Surrogate-model predictions

| crystal | space group | case | functional | remark | result |
|---|---|---|---|---|---|
| SiGe | F-43m | interstitial chromium diffusion, ordered zinc-blende, charge +2 | ML-HSE06 | - | migration enthalpy 0.77 eV |
| zinc-blende ZnS | - | vacancy-mediated As_S (V_S partner), q = -1 | ML-r2SCAN | - | migration enthalpy 2.6 eV |
| wurtzite AlN | - | Zr_Al substitution beside rhenium replacing an aluminum atom | estimated HSE06 | - | binding energy (positive if they attract) (Re_Al(+2) + Zr_Al(+1) → Re_Al–Zr_Al(+3)) -0.92 eV |
| rutile SnO2 | - | substitutional Na on the Sn sublattice next to interstitial C | surrogate HSE06 | shallow levels aren't counted | ε(+3/+2) referenced to the valence band edge 0.34 eV |
| 2H-MoS2 | P63/mmc | boron at a molybdenum site next to a Na_Mo substitution | ML-HSE06 | shallow levels aren't counted | thermodynamic charge transition level (-3/-4) from the valence band 1.42 eV |
| zinc-blende InP | - | nearest-neighbor pair of a H interstitial and substitutional Sc on the In sublattice | estimated HSE06 | - | binding energy for all-neutral constituents 0.22 eV |
| beta-Ga2O3 | C2/m | interstitial fluorine beside a vacant gallium site | surrogate HSE06 | - | binding energy of the pair in charge state 0 1.86 eV |
| α-quartz SiO2 | - | interstitial Na with interstitial Cu as its nearest neighbour | ML-predicted HSE06 | shallow levels aren't counted | ε(+3/+2) above the valence band maximum 0.91 eV |
| ZrO2 | P42/nmc | -2 state of S in interstitial configuration, tetragonal | ML-HSE06 | - | migration barrier 1.22 eV |
| zinc-blende GaAs | - | extra Be atom between lattice sites adjacent to a single Fe interstitial | ML-HSE06 | - | binding energy of the neutral pair 0.49 eV |
| diamond cubic Si | Fd-3m | Na interstitial beside a vacant Si site | ML-predicted HSE06 | - | binding energy (Fermi level at the conduction band's bottom) 1.46 eV |
| 4H-SiC | - | Cl on the Si sublattice and a single N interstitial on neighbouring sites | estimated HSE06 | - | binding energy with the Fermi level at mid-gap 2.53 eV |